Properties predicted by machine learning for possibly hypothetical materials (not simulated directly).

Calculations on GdAl3Fe4Ir (P4/mmm) with ML-r²SCAN yield a width of hyperbolic range of 0.000 eV.
With ML-r²SCAN, we obtain for Rb4SnGaBi2 (P2/m) a width of hyperbolic range of 0.331 eV.
Calculations on Zn3Pr (R-3m) with ML-r²SCAN yield a width of hyperbolic range of 0.000 eV.
With ML-r²SCAN, we obtain for HfV8Ta3 (P3m1) a width of hyperbolic range of 0.000 eV.
Calculations on MgIn12Ag2Sn6Au9 (P-4m2) with ML-r²SCAN yield a width of hyperbolic range of 0.000 eV.
With ML-r²SCAN, we obtain for NiMg4Y (Pmma) a width of hyperbolic range of 0.000 eV.
With ML-r²SCAN, we obtain for Fe10Ge3As5Pt12 (P4/m) a width of hyperbolic range of 0.000 eV.
Calculations on SbPdSe (Pnma) with ML-r²SCAN yield a width of hyperbolic range of 0.000 eV.
Calculations on TiTa2Si6 (C222) with ML-r²SCAN yield a width of hyperbolic range of 0.000 eV.
Calculations on IrIn2VMg2La2 (R3m) with ML-r²SCAN yield a width of hyperbolic range of 0.000 eV.
With ML-r²SCAN, we obtain for Pd10Mn9Sc6 (C2/m) a width of hyperbolic range of 0.000 eV.
With ML-r²SCAN, we obtain for Pt2ScBa2 (P4/mbm) a width of hyperbolic range of 0.000 eV.
With ML-r²SCAN, we obtain for Mn3CuNi4Y2 (P-4m2) a width of hyperbolic range of 0.000 eV.
With ML-r²SCAN, we obtain for Sm2Ir2Cd (Immm) a width of hyperbolic range of 0.000 eV.
Calculations on BeTaSi (P63/mmc) with ML-r²SCAN yield a width of hyperbolic range of 0.000 eV.
Calculations on YFeIn (Pnma) with ML-r²SCAN yield a width of hyperbolic range of 0.000 eV.